Learned estimates of DFT results for known or invented materials (not simulated directly):

* Ba6MgGa (I4/mmm): ML-OFR2 formation energy -0.09 eV/atom
* SnBa2NiTe5 (P4/mbm): ML-r²SCAN formation energy -0.98 eV/atom
* Ti2Sb2O (P4/mmm): ML-r²SCAN formation energy -1.21 eV/atom
* Ba2Ca13Zn3Pd26 (R3m): ML-GGA-PBEsol formation energy -0.62 eV/atom